Machine-learning estimates, not calculations

Fd-3m PrPt₂(110)/Pnma CaTiO₃(001) | surrogate r2SCAN+rVV10 (remark: this method failed a lab check: work of separation) | work of separation (WoS) 1.81 J/m2